# Estimates from a network trained on simulations for possibly hypothetical materials

ML-r²SCAN with HSE06 band edges run on Zn₂MoO₄(TeO₃) (space group #4), N substituting for O (NO) (remark: further charges may be stable) finished: transition level above valence band (0/-1) = 1.69 eV